Values estimated by a neural network.

When Cs2BaP2O7 (No. 14) is calculated with ML-r²SCAN, the me* is 0.48 m_0.
When Be2V2O7 (No. 12) is calculated with ML-r²SCAN, the me* is 2.26 m_0.
When Li5MgSbSe2 (No. 148) is calculated with ML-r2SCAN+rVV10, the me* is 0.41 m_0.
We ran ML-r2SCAN+U on CsRbMnWF8 (P-1) and found that its me* is 11.9 m_0.
When SnPo3Te5Pb7 (No. 35) is calculated with ML-r2SCAN+rVV10, the me* is 0.190 m_0.
When KAgOsBr6 (No. 149) is calculated with ML-r2SCAN+rVV10, the me* is 7.8 m_0.
We ran ML-r2SCAN+rVV10 on GaCrS3 (No. 15) and found that its me* is 2.57 m_0.
We ran ML-r2SCAN+rVV10 on Cd2SiTe4 (No. 7) and found that its me* is 0.48 m_0.
We ran ML-r²SCAN on Na2BaThF8 (No. 119) and found that its me* is 3.9 m_0.
We ran ML-r2SCAN+rVV10 on Rb12TlSnHgBr5Cl10 (No. 4) and found that its me* is 2.15 m_0.
We ran ML-r²SCAN on Ag8TeCl6 (No. 148) and found that its me* is 0.28 m_0.
We ran ML-r2SCAN+U on BaInCuCoO5 (P4mm) and found that its me* is 1.57 m_0.
When Rb6CoS4 (No. 186) is calculated with ML-r²SCAN, the me* is 2.27 m_0.
When Ca2Fe2(PO4)3F2 (No. 2) is calculated with ML-r2SCAN+U, the me* is 10.6 m_0.
When Na3Ag2SbO5 (No. 12) is calculated with ML-r2SCAN, without spin-orbit coupling, over all directions, the me* is 0.48 m_0.
When Mn4BeCd2Ni2S4O8 (P2) is calculated with ML-r2SCAN+U, the me* is 2.22 m_0.
We ran ML-r2SCAN+rVV10 on Cu(ClO3)(OF) (No. 62) and found that its me* is 9.8 m_0.
We ran ML-r2SCAN+U+rVV10 on ordered K1.5Na1.5VBr7 (No. 127) and found that its me* is 4.5 m_0.
We ran ML-r²SCAN on Yb(CO3)F (No. 189) and found that its me* is 34 m_0.
We ran ML-r²SCAN on Ba4CuO5 (No. 79) and found that its me* is 9.4 m_0.
We ran ML-r²SCAN on ordered K1.5Na0.5HfBeSe4 (No. 2) and found that its me* is 0.96 m_0.
We ran ML-r2SCAN+rVV10 on K14Zn9Ga2Si7Te31 (No. 121) and found that its me* is 0.51 m_0.
When C8H7N3O3 (Cmme) is calculated with ML-r2SCAN+rVV10, the me* is 4.9 m_0.
We ran ML-r2SCAN+rVV10 on Sr2(O2)Br3 (C2/m) and found that its me* is 28 m_0.